Sc<sub>3</sub>AgCo (Pm-3m) was studied in ML-r2SCAN meta-GGA, where its unscreened free-carrier plasma energy ħω_p equals 3.2 eV.